Surrogate-model predictions

Task: estimate the estimated r2SCAN+rVV10 result for the tetragonal TaMoN(001)/cubic ZnS(110) interface (remark: this method failed a lab check: work of separation).
Answer: work of separation 0.7 J/m²

Task: estimate the estimated r2SCAN+rVV10 result for the tetragonal FePt(101)/cubic HoNiSb(110) interface (remark: this method failed a lab check: work of separation).
Answer: work of separation 2.7 J/m²

Task: estimate the estimated r2SCAN+rVV10 result for P63/mmc Ta2GaC(0001) on Pm-3m RuAl(100).
Answer: work of separation 6.3 J/m²

Task: estimate the estimated r2SCAN+rVV10 result for P3221 SiO2(10-11) on P3121 GeO2(10-11).
Answer: work of separation 3.4 J/m²

Q: What does estimated r2SCAN+rVV10 give for Pd(111) on B-ended MoB2(0001) (rhombohedral MoB2 structure) (remark: this method has passed no lab check, and failed one on pairs that react)?
A: The work of separation is 3.9 J/m².

Q: What does estimated r2SCAN+rVV10 give for the tetragonal PdHg(110)/hexagonal Ho(10-10) interface?
A: The work of separation is 2.9 J/m².

Task: estimate the estimated r2SCAN+rVV10 result for P4/mcc NbTe4(111) on Fm-3m Pt(111).
Answer: work of separation 2.1 J/m²

Q: What does estimated r2SCAN+rVV10 give for Cr(110) on MgWO4(−111) (wolframite structure) (remark: this method failed a lab check: a work of adhesion's change between two substrates)?
A: The work of separation is 1.9 J/m².

Task: estimate the estimated r2SCAN+rVV10 result for the cubic TiRe(110)/hexagonal Tm(0001) interface.
Answer: work of separation 3.7 J/m²

Q: What does estimated r2SCAN+rVV10 give for Pm-3m HfRu(110) on P6/mmm TaB2(10-11)?
A: The work of separation is 3.7 J/m².

Task: estimate the estimated r2SCAN+rVV10 result for the cubic Ca(110)/cubic CsF(100) interface (remark: this method failed a lab check: work of separation).
Answer: work of separation 0.5 J/m²

Q: What does estimated r2SCAN+rVV10 give for the cubic Pd(110)/rhombohedral Cs2O(10-14) interface (remark: this method failed a lab check: work of separation)?
A: The work of separation is 1.4 J/m².

Q: What does estimated r2SCAN+rVV10 give for the tetragonal In(110)/orthorhombic MoP2(111) interface?
A: The work of separation is 1.6 J/m².

Q: What does estimated r2SCAN+rVV10 give for the hexagonal Ti(0001)/cubic ZrMo2(111) interface?
A: The work of separation is 5.3 J/m².

Q: What does estimated r2SCAN+rVV10 give for the tetragonal Hf2Ge(101)/cubic TaC(100) interface?
A: The work of separation is 2.8 J/m².

Task: estimate the estimated r2SCAN+rVV10 result for K(110) on YB-ended YB2(11−21) (aluminium diboride structure) (remark: this method has passed no lab check, and failed one on pairs that react).
Answer: work of separation 0.9 J/m²

Q: What does estimated r2SCAN+rVV10 give for the cubic Ag(110)/cubic Ti3InN(100) interface?
A: The work of separation is 2.2 J/m².

Q: What does estimated r2SCAN+rVV10 give for R-3m RbDyO2(10-14) on P41212 TeO2(110)?
A: The work of separation is 1.2 J/m².

Task: estimate the estimated r2SCAN+rVV10 result for the tetragonal Sn(110)/tetragonal CoSn2(100) interface.
Answer: work of separation 1.3 J/m²

Task: estimate the estimated r2SCAN+rVV10 result for the orthorhombic Zr3AlN(021)/tetragonal HfSiS(001) interface.
Answer: work of separation 1.9 J/m²

Task: estimate the estimated r2SCAN+rVV10 result for the trigonal MgI2(0001)/tetragonal La2O2Te(101) interface.
Answer: work of separation 0.2 J/m²

Q: What does estimated r2SCAN+rVV10 give for In(101) bonded to PtCoO2(11−20) (remark: this method has passed no lab check, and failed one on pairs that react)?
A: The work of separation is 2.1 J/m².

Task: estimate the estimated r2SCAN+rVV10 result for the tetragonal ZrH2(112)/hexagonal Mg(10-10) interface.
Answer: work of separation 1.7 J/m²

Task: estimate the estimated r2SCAN+rVV10 result for the tetragonal TaMoN(001)/cubic LiF(100) interface (remark: this method failed a lab check: work of separation).
Answer: work of separation 0.7 J/m²

Task: estimate the estimated r2SCAN+rVV10 result for the hexagonal NbAu2(11-20)/hexagonal YCo5(0001) interface.
Answer: work of separation 4.3 J/m²

Task: estimate the estimated r2SCAN+rVV10 result for the cubic Nb3Sn(111)/cubic AuZn(111) interface.
Answer: work of separation 3.6 J/m²

Q: What does estimated r2SCAN+rVV10 give for TiN(001) bonded to brookite-structured TiO2(001) (remark: this method failed a lab check: a work of adhesion's change between two substrates)?
A: The work of separation is 1.4 J/m².

Task: estimate the estimated r2SCAN+rVV10 result for the tetragonal CoPt(001)/cubic Al(110) interface.
Answer: work of separation 5 J/m²

Q: What does estimated r2SCAN+rVV10 give for CuAu(101) bonded to Y2Si2O7(111) (remark: this method failed a lab check: a work of adhesion's change between two substrates)?
A: The work of separation is 0.7 J/m².

Q: What does estimated r2SCAN+rVV10 give for the monoclinic Cu2SiS3(010)/tetragonal BaO2(001) interface?
A: The work of separation is 1.2 J/m².

Q: What does estimated r2SCAN+rVV10 give for P42/mnm CrO2(101) on Im-3m Cs(110)?
A: The work of separation is 1.8 J/m².

Task: estimate the estimated r2SCAN+rVV10 result for P4/mmm FePt(101) on Cmcm Fe3Al2Si4(021).
Answer: work of separation 3.8 J/m²